Machine-learning estimates, not calculations

1. Pa-3 MgSe2(110) on F-43m BN(110): ML-estimated r²SCAN+rVV10 work of interfacial separation 0.58 J/m2
2. R32 Ni₃Se₂(101̄1) on P4̄2₁c Pd₄Se(001): ML-estimated r²SCAN+rVV10 work of interfacial separation 2.02 J/m2
3. Pm-3m YZn(110) on Fm-3m KI(100): ML-estimated r²SCAN+rVV10 (remark: this method failed a lab check: work of separation) work of interfacial separation 0.38 J/m2
4. P6̄2m TaN(101̄0) on F4̄3m BeSe(110): ML-estimated r²SCAN+rVV10 (remark: this method failed a lab check: work of separation) work of interfacial separation 2.62 J/m2
5. Cmcm SrSn(001) on Fm-3m YSb(100): ML-estimated r²SCAN+rVV10 work of interfacial separation 0.75 J/m2
6. I4₁/amd WB(112) on Pm3̄m RuAl(110): ML-estimated r²SCAN+rVV10 work of interfacial separation 4.89 J/m2
7. Pnma YF₃(010) on P2₁2₁2₁ Ag₂SiO₃(011): ML-estimated r²SCAN+rVV10 work of interfacial separation 0.74 J/m2
8. Fm3̄m Xe(111) on P3̄m1 Ho₂O₂Se(0001): ML-estimated r²SCAN+rVV10 work of interfacial separation 0.15 J/m2
9. Pm3̄n W(100) on P6₃mc CdBr₂(0001) [4H polytype]: ML-estimated r²SCAN+rVV10 (remark: this method failed a lab check: work of separation) work of interfacial separation 0.63 J/m2
10. P4/nmm ZrS(001) on P2₁/m HfSe₃(101): ML-estimated r²SCAN+rVV10 (remark: this method failed a lab check: work of separation) work of interfacial separation 0.47 J/m2
11. P6₃/mmc NbSe₂(0001) on R3̄m SrSn₂As₂(0001): ML-estimated r²SCAN+rVV10 work of interfacial separation 0.45 J/m2
12. P4̄m2 CdZnTe₂(100) [zincblende (110)] on P4̄m2 HgCdTe₂(112) [zincblende (110)]: ML-estimated r²SCAN+rVV10 work of interfacial separation 0.76 J/m2
13. Pm3̄m TiTc(111) on P6₃/mmc Cd(0001): ML-estimated r²SCAN+rVV10 work of interfacial separation 2.4 J/m2
14. Imma BaPbO3(121) on P4/nmm SrHBr(001): ML-estimated r²SCAN+rVV10 work of interfacial separation 0.5 J/m2
15. Pnma HfSi(001) on Fm-3m LiCl(100): ML-estimated r²SCAN+rVV10 (remark: this method failed a lab check: work of separation) work of interfacial separation 0.79 J/m2
16. Pmmn Cu₃Ge(001) on Pnma MoGe₂(100): ML-estimated r²SCAN+rVV10 work of interfacial separation 2.42 J/m2
17. I4̄ Zr₃Te(110) on Pm3̄m MgAu(110): ML-estimated r²SCAN+rVV10 work of interfacial separation 2.73 J/m2
18. Fm-3m VN(100) on I-42d MgGeAs2(100): ML-estimated r²SCAN+rVV10 (remark: this method failed a lab check: work of separation) work of interfacial separation 1.26 J/m2
19. Fd3̄m Bi₂Ir₂O₇(100) on Fm3̄m TaN(100): ML-estimated r²SCAN+rVV10 work of interfacial separation 2.16 J/m2
20. I4/mcm Nb5Ge3(110) on Fm-3m YH2(110): ML-estimated r²SCAN+rVV10 work of interfacial separation 2.26 J/m2
21. P21/m MoTe2(001) on 4H SiC(10-10): ML-estimated r²SCAN+rVV10 (remark: this method failed a lab check: work of separation) work of interfacial separation 0.52 J/m2
22. Pm3̄n V₃Sn(100) on I4̄ Zr₃Te(100): ML-estimated r²SCAN+rVV10 work of interfacial separation 3.31 J/m2
23. I4₁/amd CaCrO₄(100) on C2/m Y₂Si₂O₇(110): ML-estimated r²SCAN+rVV10 work of interfacial separation 0.77 J/m2
24. Fm3̄m Ir(110) on Fm3̄m HfC(100): ML-estimated r²SCAN+rVV10 work of interfacial separation 3.7 J/m2